At the ML-r2SCAN level, orthorhombic Mg4Pt15Ca (space group Pma2, orthorhombic) shows a L* (CIELAB colour) of 83.8.
According to ML-r2SCAN+U and HSE06, cubic Be3Mn4Hf3O12Se (space group P-43n, cubic) has a maximum shear piezoelectric coefficient d of 4.3 pC/N.
According to ML-r2SCAN, Sc6Pd5Ni (space group Cmmm) has a longitudinal wave velocity of 5.07 km s⁻¹.
At the ML-r2SCAN level, tetragonal Ni12PtIn3 (space group P4/mmm, tetragonal) shows a Fermi-level spin polarization of -66 %.